Estimated by a model fitted to DFT

- disilicon dinitride oxide in Cmc2<sub>1</sub>, #36, nitrogen–oxygen divacancy (V<sub>N</sub>–V<sub>O</sub>): estimated HSE06 binding energy of the complex for neutral defects (positive if bound) 0.64 eV
- hafnon (hafnium(IV) silicate), pair made of a Sr-on-Hf substitution and a Cu interstitial (Sr<sub>Hf</sub>–Cu<sub>i</sub>): ML-estimated HSE06 binding energy of the complex for (Sr<sub>Hf</sub>–Cu<sub>i</sub>) (q = -1) formed from Sr<sub>Hf</sub> (q = -2) + Cu<sub>i</sub> (q = +1) (positive if bound) 1.15 eV
- MgO in Fm-3m, Ga on Mg's site next to Zr on Mg's site: ML-estimated HSE06 binding energy of the complex for neutral defects (positive if bound) 1.17 eV
- rhombohedral lanthanum aluminium oxide in R-3c, #167, pair made of a Ca-on-La substitution and a Cl-on-O substitution (Ca<sub>La</sub>–Cl<sub>O</sub>): ML-predicted HSE06 binding energy of the complex for (Ca<sub>La</sub>–Cl<sub>O</sub>) (q = +2) formed from Ca<sub>La</sub> (q = +1) + Cl<sub>O</sub> (q = +1) (positive if bound) 0.53 eV
- SiO2 in P3221, Ba migration by the interstitial mechanism, α-quartz, charge +2: estimated r2SCAN migration barrier 0.42 eV
- wurtzite GaN in P63mc, Zn on Ga's site next to interstitial Cl: surrogate HSE06 (remark: shallow levels aren't counted) (2−/−) CTL below the CBM 0.03 eV
- diamond-cubic germanium, migration of the Co interstitial, net charge 0: surrogate r2SCAN migration barrier 0.2 eV
- bixbyite scandium sesquioxide, pair made of an Y-on-Sc substitution and an O vacancy (Y<sub>Sc</sub>–V<sub>O</sub>): ML-HSE06 binding energy of the complex for E<sub>F</sub> at midgap (positive if bound) 0.07 eV
- cubic BAs in F-43m, Fe on B's site next to interstitial F: ML-HSE06 binding energy of the complex for E<sub>F</sub> at the VBM (positive if bound) 0.27 eV
- HfO2 in P21/c, N migration by the interstitial mechanism, monoclinic, charge -3: ML-estimated r2SCAN migration barrier 2.28 eV
- hexagonal lanthanum sesquioxide in P-3m1, #164, pair made of a Li-on-La substitution and a Cu interstitial (Li<sub>La</sub>–Cu<sub>i</sub>): ML-predicted HSE06 binding energy of the complex for (Li<sub>La</sub>–Cu<sub>i</sub>) (q = -1) formed from Li<sub>La</sub> (q = -2) + Cu<sub>i</sub> (q = +1) (positive if bound) 1.12 eV
- beta-trisilicon tetranitride in P6<sub>3</sub>/m, #176, pair made of a Lu-on-Si substitution and a Fe interstitial (Lu<sub>Si</sub>–Fe<sub>i</sub>): ML-estimated HSE06 (remark: shallow levels aren't counted) (0/+) CTL below the CBM 4.44 eV
- 3C-carborundum, pair made of a Be-on-Si substitution and a Ca-on-C substitution (Be<sub>Si</sub>–Ca<sub>C</sub>): ML-HSE06 binding energy of the complex for (Be<sub>Si</sub>–Ca<sub>C</sub>) (q = +3) formed from Be<sub>Si</sub> (q = 0) + Ca<sub>C</sub> (q = +2) + h⁺ (positive if bound) 4.02 eV
- zinc-blende GaAs in F-43m, Mg on Ga's site next to Sr on Ga's site: surrogate HSE06 binding energy of the complex for (Mg<sub>Ga</sub>–Sr<sub>Ga</sub>) (q = -1) formed from Mg<sub>Ga</sub> (q = -1) + Sr<sub>Ga</sub> (q = 0) (positive if bound) 0.13 eV
- tetragonal tin(II) oxide, migration of the H interstitial, singly negative: ML-estimated r2SCAN migration barrier 0.61 eV
- cuprite (red copper oxide), pair made of a F-on-O substitution and a Hf-on-Cu substitution (F<sub>O</sub>–Hf<sub>Cu</sub>): ML-predicted HSE06 binding energy of the complex for neutral defects (positive if bound) 1.73 eV